Estimates, from a fitted model

compound | ML-estimated energy gap [eV]
Li3P0.9As0.1S4, 3.4
K2GaAlO4, 5.4
Zn1.8Ca0.2MoSeO7, 4.2
Cu0.01Bi2Te2.68Se0.32, 0.24
Cd6HoS8, 2.3
Al0.59B0.41N, 5.9
BaCa4Fe14O26, 1.9
Cl6Li2Sn, 4.5
CsAlSe3 (P21/c), 2.3
GaP5, 1.1
monoclinic As0.92P0.08Te (P2_1/c, no. 14), 0.78
PrCl0.3Br0.7O, 4.7
HfIrSb, 1.8
InHg4As1.2Br4.8, 2.2
tetragonal CuSbSe1.85Te0.15 (I-42d, no. 122), 1.0
Ta2Tl3AsSe11, 1.2
Sr3Sb0.2Bi0.8N, 0.9
CuGa2Li6S7, 2.9
KTbCdSe3, 2.4
Li2Mg3S4, 4.4
MgAg2GeS4, 2.7
Eu2I3LiMgN2, 1.5
V0.5Zn0.2Ge1.8Ga0.5N3, 2.3
Ba0.9Zn0.1Bi2Se4, 0.73